Calculated results with some random noise added

Task: estimate the approximate HSE result for N on O's site next to S on O's site in monoclinic HfO2 (P21/c) (remark: a level of N_O–S_O may be missing).
Answer: pairing energy for N(O)^-1 + S(O)^0 → (N(O)-S(O))^-1 (isolated defects minus complex) 0.08 eV